Formula; Functional; Remark; Static dielectric constant
amorphous Zn74W22C4 oxide; ML-r2SCAN meta-GGA; a learned potential made the glass; 13.0
amorphous Zr62La38 oxynitride with 6% N; ML-r2SCAN meta-GGA; a learned potential made the glass; 24.9
amorphous germanium-tellurium-selenium-sulfur (38 at.% Ge, 33 at.% Te, 14 at.% Se and 15 at.% S); ML-r2SCAN meta-GGA; a learned potential made the glass; 17.5
glassy (SnO2)0.561(HfO2)0.381(In2O3)0.058; ML-r2SCAN meta-GGA; a learned potential made the glass; 16.0
amorphous Si19.5Sr12.8Zr5.3O62.4; ML-r2SCAN meta-GGA; a learned potential made the glass; 9.4
amorphous Ge39Ba31Al30 oxide; ML-r2SCAN meta-GGA; a learned potential made the glass; 10.0
amorphous Ga38Hf25Zn24Si13 oxide; ML-r2SCAN meta-GGA; a learned potential made the glass; 12.5
amorphous Nb21.1Si5.6Ta2.6O70.6; ML-r2SCAN meta-GGA; a learned potential made the glass; 17.2